Q: What does ML-r²SCAN+rVV10 give for amorphous Hf58Ta42 oxide (remark: a learned potential made the glass)?
A: The energy of formation from the elements is -3.4 eV per atom.

Task: estimate the ML-r2SCAN result for FeW on amorphous Al2O3 (remark: a learned potential made the glass; this method failed a lab check).
Answer: effective work function (EWF) 4.2 eV

Q: What does ML-r2SCAN give for V3Ir on AlGaN2(0001)?
A: The interface energy is 1.3 J/m².

Q: What does ML-r2SCAN give for GdZn₅ (space group No. 191) (remark: without LO-TO splitting)?
A: The highest phonon wavenumber at q = 0 (without LO–TO splitting) is 231 cm⁻¹.

Q: What does ML-HSE06 with spin-orbit coupling give for AuAsS (space group No. 4)?
A: The estimated bandgap is 0.8 eV.

Task: estimate the ML-r²SCAN+rVV10 with HSE06 band edges result for the interface between Os(0001) and MgO(110).
Answer: barrier height ΦBn 3.2 eV

Q: What does ML-LDA give for Sr₃MoO₆ (space group No. 1)?
A: The heat of formation is -2.9 eV per atom.

Q: What does ML-r²SCAN+rVV10 with HSE06 band edges give for Cu₃Sn(100)/CaCO₃(101̄1) (remark: this method failed a lab check)?
A: The barrier height ΦBn is 3.7 eV.

Q: What does ML-r²SCAN+rVV10, quasi-harmonic to first order give for ZnIn₂GeP₄ (space group No. 121)?
A: The mean linear thermal expansion coefficient at 300 K from r2SCAN is 5 10⁻⁶/K.

Task: estimate the ML-r2SCAN result for SrAl2Sb2O7 (space group I41/a).
Answer: optical permittivity ε_opt 3.3

Task: estimate the ML model of the study of adsorption in HSE06+D4 (starting from r²SCAN's structures) result for the (001) surface of Zr6B11C14N13 (space group P4/nmm).
Answer: energy of adsorption of chlorine from D4-corrected HSE06 -0.3 eV

Task: estimate the ML-r²SCAN+D4 result for BaY₃Fe₆Si₈ (space group No. 28).
Answer: heat of formation -0.5 eV per atom

Q: What does ML-r2SCAN give for YAsO₄ (yttrium arsenate) (space group No. 2)?
A: The hole effective mass mh* is 6 mₑ.

Q: What does ML-r²SCAN+rVV10 give for RbNa2Ce3Ag3Se9 (space group C2/c)?
A: The hole effective mass mh* is 1.8 mₑ.

Q: What does ML-r²SCAN with HSE06 band edges give for a Nb atom occupying a Hf lattice site (NbHf) in Ca₂HfO₄ (space group No. 55) (remark: further charges may be stable)?
A: The charge-state transition level (0/-) referenced to the VBM is 4.9 eV.

Task: estimate the ML-r2SCAN result for crystalline Ti₃Ta/ZrO₂, interfacial oxygen 7 nm⁻² (remark: a learned potential made the glass).
Answer: unrelaxed Wad 3.7 J/m²

Task: estimate the ML-r²SCAN+rVV10 with HSE06 band edges result for BaSb₂O₆(101̄1)/hexagonal ZnS(101̄0) [4H polytype].
Answer: valence band offset ΔEv (positive if lower in the substrate) -2.3 eV

Task: estimate the ML-r2SCAN result for a dilute Ni dopant in fcc gold.
Answer: ΔH_sol (elemental solute reference) 0.5 eV

Task: estimate the ML-r2SCAN result for the (100) surface of Sr6Ca4Ge5O20 (space group I4/mmm) (from the bulk band edges).
Answer: ionization potential 5.1 eV

Q: What does ML-r²SCAN+rVV10 with HSE06 band edges give for Mg(0001)/trigonal SiO₂(011̄1) (remark: this method failed a lab check)?
A: The barrier height ΦBn is 2.5 eV.

Task: estimate the ML-r2SCAN result for Na₂HgGeS₄ (space group No. 121).
Answer: low-frequency dielectric constant 14

Task: estimate the ML-r2SCAN result for crystalline Zr3Mg on amorphous ZrO2 with 7 O/nm² between them (remark: a learned potential made the glass; this method failed a lab check).
Answer: effective work function (EWF) 3.5 eV

Task: estimate the ML-r²SCAN+rVV10 result for the (100) facet of C₂H₅ClZn (space group No. 61).
Answer: ionization potential 6.4 eV

Task: estimate the ML-r2SCAN result for GaVO₄ (gallium vanadate) (space group No. 63).
Answer: heat of formation -2.3 eV per atom

Q: What does ML-r2SCAN give for the (102) facet of Rb₂PbZnO₄ (space group No. 82)?
A: The E_surf is 0.5 J/m².

Task: estimate the ML-r2SCAN result for the (113) surface of Mg11Zn24SnO36 (space group Fmm2) (from the bulk band edges).
Answer: ionization potential 4.4 eV

Task: estimate the ML-HSEsol result for Ca3Al2Sb4 (space group Pnma).
Answer: low-frequency dielectric constant 18

Q: What does an ML model of the study of adsorption in HSE06+D4 (starting from r²SCAN's structures) give for the (132) facet of Pr₂Mn₃Ni₉As₇ (space group No. 25)?
A: The energy of adsorption of oxygen from D4-corrected HSE06 is -0.6 eV.

Q: What does ML-r2SCAN give for DyMn₆Hg₆ (space group No. 191)?
A: The B0 is 72 GPa.

Task: estimate the ML-r²SCAN+rVV10 result for amorphous 48.2GeO₂-32.8TiO₂-16.4TeO₂-2.6Al₂O₃ (mol%) (remark: a learned potential made the glass).
Answer: Young's modulus of elasticity 64 GPa

Task: estimate the ML-r2SCAN result for Ag₂MgSiSe₄ (space group No. 121).
Answer: directionally averaged lattice thermal conductivity κl at 300 K for a monoisotopic composition (Peierls–Boltzmann equation, r2SCAN) 0.7 W/(m·K)

Q: What does ML-HSE06 give for KYBaCaSeS3 (space group R3m)?
A: The estimated bandgap is 2.8 eV.